# Neural-network predictions (not simulated directly)

compound	space group	theory	mh [m0]
C22H24O16La2	P-1	ML-r²SCAN+rVV10	10
Se7Sn8CoIN2O2	P-1	ML-r²SCAN+rVV10	1.1